MgCo₃Pt₂ (P6/mmm, No. 191) was studied in ML-DFT-r2SCAN, where its cohesive energy E_c equals 4.69 eV atom⁻¹.
Within ML-DFT-r2SCAN, Sm₆Ir₂₁Pd₁₄Au₉ (I-4m2, No. 119) is found to have a cohesive energy E_c of 5.58 eV atom⁻¹.